ML-DFT (r2SCAN) gives La2Pd3Si3 (space group Pmmn, orthorhombic) an optical reflectivity R at 550 nm of 42.6 %.
ML-DFT (r2SCAN) predicts that BaAg2Ga (space group R-3m, rhombohedral) has an optical reflectivity R at 550 nm of 62.8 %.
ML-DFT (r2SCAN) predicts that BaAg2MgIn (space group Imm2, orthorhombic) has an optical reflectivity R at 550 nm of 64.4 %.
ML-DFT (r2SCAN) predicts that Rh3ZrPd4 (space group R-3m, rhombohedral) has an optical reflectivity R at 550 nm of 61.6 %.
ML-DFT (r2SCAN) predicts that NdRuB (space group P4/nmm, tetragonal) has an optical reflectivity R at 550 nm of 42.3 %.
ML-DFT (r2SCAN) gives TaRuB4 (space group P6/mmm, hexagonal) an optical reflectivity R at 550 nm of 54.7 %.
ML-DFT (r2SCAN) gives NbIr4Ga3 (space group P4/mmm, tetragonal) an optical reflectivity R at 550 nm of 50.7 %.
ML-DFT (r2SCAN) predicts that TiIn3 (space group Pm-3m, cubic) has an optical reflectivity R at 550 nm of 56.2 %.